Within ML-r²SCAN+rVV10 with HSE06 band edges, the cobalt (0001)/lanthanum aluminate (101̄0) (rhombohedral perovskite type) interface is found to have an electron injection barrier of 1.91 eV.
Within ML-HSE06, Si₁₈.₇Sr₁₆.₆Y₆.₂O₄₉.₂N₉.₄ glass (remark: a learned potential made the glass) is found to have an estimated Eg (with band tails) of 4.23 eV.
Within ML-r²SCAN+rVV10, (Ti₀.₆₄Si₀.₂Ge₀.₁₆)O₂ glass (remark: a learned potential made the glass) is found to have a ΔEf of -2.95 eV atom⁻¹.
rhombohedral Ca₂La₆Al₃ZnCu₃O₂₁ [R3m] was studied in ML-r2SCAN, where its hole effective mass mp* equals 2.13 m_0.
Within ML-r²SCAN+rVV10, the ML bismuth oxychloride/purple plague (111) interface is found to have a work of separation without relaxation of 0.35 J/m2.
the ML bismuth selenide/Ti₃C₂Cl₂ interface was studied in ML-r²SCAN+rVV10 with HSE06 band edges (remark: this method failed a lab check), where its electron injection barrier equals -0.62 eV.
Within ML-r²SCAN with HSE06 band edges, As on S's site in Ca2P2S6 [P21/c] (remark: further charges may be stable) is found to have a charge-state transition level (+1/0) referenced to the VBM of 1.43 eV.
rhombohedral Lu₂SbTe [R3̄m] was studied in ML-r2SCAN, where its bulk modulus B0 equals 68 GPa.
A S vacancy in monoclinic Na₂Cu₂ThS₄ [C2/m] (under the most favorable growth conditions for the defect) was studied in ML-r²SCAN with HSE06 band edges (remark: further charges may be stable), where its formation energy ΔEf with the Fermi level at the center of the bandgap equals 2.72 eV.
Within ML-r2SCAN, a neutral Cu vacancy in monoclinic Tl₂Cu₂Ti₃Se₈ [C2/m] (Cu-rich growth conditions) is found to have a defect formation energy of 0.51 eV.
RuP2O7 [P-1] (at 300 K) was studied in ML-r2SCAN, where its lattice thermal conductivity κ_pure of isotopically pure material equals 8.2 W m-1 K-1.
Within ML-r2SCAN, rhombohedral Ca₄Pt₂Ag [R3̄m] is found to have a bulk modulus B0 of 50.8 GPa.
Within ML-r²SCAN+rVV10 with HSE06 band edges, the ML titanium trisulfide/chromium (110) interface (remark: this method failed a lab check) is found to have an electron injection barrier of -0.05 eV.
Within an ML model of the study of adsorption in HSE06 (starting from r²SCAN+rVV10's structures), the (001) face of monoclinic TlPHS₃ [C2/m] is found to have an energy of adsorption of CO from the Heyd–Scuseria–Ernzerhof (HSE06) functional of -0.03 eV.
orthorhombic Pd₈P [Cmmm] was studied in ML-LDA, where its G-modulus equals 46.3 GPa.
Within ML-HSE06, Ga replacing Ge in orthorhombic GeSe (germanium monoselenide) [Pnma] (remark: further charges may be stable) is found to have a charge-state transition level (0/-1) referenced to the VBM of 0.50 eV.